* Ca3Ge6MoRh3N7 (space group Amm2): ML-r²SCAN maximum plasma frequency 2.8 eV